Estimated by a model fitted to DFT

The H-Si pair (H_{i}–Si_{O}) in corundum (Al2O3) was studied in ML-HSE06, where its binding energy Eb for Fermi energy at the valence band edge (positive means attraction) equals -1.88 eV.

Vacancy-mediated Ni diffusion on the Zr sublattice in O2Zr (No. 14) (monoclinic, charge state +2) was studied in surrogate r²SCAN, where its migration barrier equals 2.95 eV.

Within estimated HSE06, the Ni-Cu pair (Ni_{i}–Cu_{i}) in baddeleyite-type HfO2 is found to have a binding energy Eb for Cu_{i}[2+] + Ni_{i}[+] -> (Cu_{i}-Ni_{i})[3+] (positive means attraction) of -0.15 eV.

Within estimated HSE06, the Se-P pair (Se_{C}–P_{Si}) in 4H-CSi is found to have a binding energy Eb for P_{Si}[+] + Se_{C}[0] + e⁻ -> (P_{Si}-Se_{C})[0] (positive means attraction) of 1.01 eV.

The Ge-K pair (Ge_{i}–K_{Ge}) in α-quartz GeO2 was studied in ML-HSE06 (remark: shallow levels aren't counted), where its acceptor ionization energy (0/−) equals 3.06 eV.

The C-Mg pair (C_{i}–Mg_{Si}) in α-quartz O2Si (No. 154) was studied in estimated HSE06, where its binding energy Eb for Mg_{Si}[−] + C_{i}[+] -> (Mg_{Si}-C_{i})[0] (positive means attraction) equals 3.95 eV.

Within ML-estimated HSE06, the Li-Ba pair (Li_{i}–Ba_{Ge}) in Ge-I is found to have a binding energy Eb for Ba_{Ge}[2−] + Li_{i}[+] -> (Ba_{Ge}-Li_{i})[−] (positive means attraction) of 0.84 eV.

Within ML-HSE06, the Ti-Ca pair (Ti_{Ga}–Ca_{Ga}) in hexagonal GaN is found to have a binding energy Eb for Fermi energy at the valence band edge (positive means attraction) of 0.34 eV.